Machine-learning estimates, not calculations

| formula | method | remark | result |
|---|---|---|---|
| TaP(101) on Ba2TiSi2O8(110) | ML-predicted r²SCAN+rVV10 | this method failed a lab check: work of separation | ideal work of separation (W_sep) 1.59 J m-2 |
| Cr2O3(10-11) on KCl(100) | ML-predicted r²SCAN+rVV10 | - | ideal work of separation (W_sep) 0.51 J m-2 |
| TiRu(100) on ZrIr3(100) | ML-predicted r²SCAN+rVV10 | - | ideal work of separation (W_sep) 6.09 J m-2 |
| RuB2(110) with a La(001) overlayer | ML-predicted r²SCAN+rVV10 | this method has passed no lab check, and failed one on pairs that react | separation work 2.83 J m-2 |
| BaCl2(100) on BaSe(100) | ML-predicted r²SCAN+rVV10 | - | ideal work of separation (W_sep) 0.49 J m-2 |
| ZrW2(100) on Co2MnSi(110) | ML-predicted r²SCAN+rVV10 | - | ideal work of separation (W_sep) 4.28 J m-2 |
| P-43n Ag3PO4(100) on Fm-3m CaSe(100) | ML-predicted r²SCAN+rVV10 | - | ideal work of separation (W_sep) 1.32 J m-2 |
| Al(111) on NaNO3(10-11) | ML-predicted r²SCAN+rVV10 | this method failed a lab check: work of separation | ideal work of separation (W_sep) 0.36 J m-2 |